{"compound": "NaAgS (sodium silver sulfide)", "space_group": "P4/nmm, No. 129", "method": "ML-r2SCAN+rVV10", "B_0 [GPa]": 46.6}